Calculated results with some random noise added

Crystal	Symmetry	Case	Method	Remark	Result
β-Si3N4	P63/m	nitrogen–silicon divacancy	approximate HSE	v_N–v_Si(-4) may not be converged; at or just beyond a band edge in HSE06	transition level above valence band (-3/-4) 5.93 eV
polar orthorhombic HfO2	Pca21	substitutional Mg on the Hf site paired with substitutional Ta on the Hf site	approximate HSE	the host may rearrange around Mg_Hf–Ta_Hf(+1)	transition level above valence band (+1/-1) 1.53 eV
bixbyite In2O3	Ia-3	substitutional Mo on the In site paired with substitutional N on the O site	approximate HSE	the host may rearrange around Mo_In–N_O(+7); Mo_In–N_O(+7) may not be converged; the host may rearrange around Mo_In–N_O(+4)	transition level above valence band (+7/+4) 0.32 eV
diamond (C)	-	substitutional Ge atom paired with a substitutional O atom	approximate HSE	-	transition level above valence band (0/-1) 3.68 eV